Approximate values from a learned model for real and hypothetical materials.

When sulfur-site fluorine in tetragonal ordered Rb₂Te₀.₅S₀.₅ in P4/mmm is calculated with ML-hybrid DFT (HSE06) (remark: further charges may be stable), the ε(0/+) − Ev is 2.3 eV.
We ran ML-hybrid DFT (HSE06) on hydrogen in an interstitial position in monoclinic Bi₁₄Mo₅O₃₆ in C2 (remark: further charges may be stable) and found that its ε(0/+) − Ev is 2.8 eV.